Surrogate-model predictions

crystal & system & method & remark & double acceptor level (2−/1−) below Ec [eV] \\
\hline
α-Al2O3 & Sb_Al-v_O associate & ML-HSE06 & shallow levels aren't counted & 1.44 \\